Rough figures, taken from calculations and perturbed at random

Calculations on an extra N atom between lattice sites next to substitutional P on the Si site in 4H-SiC (P63mc) with approximate HSE06 yield a ε(+1/0) − E_V of 1.5 eV. Calculations on a nearest-neighbor pair of the N vacancy and a Ge_Al substitution in wurtzite AlN with approximate HSE06 yield a transition level for 0/-2 relative to the VBM of 4.81 eV.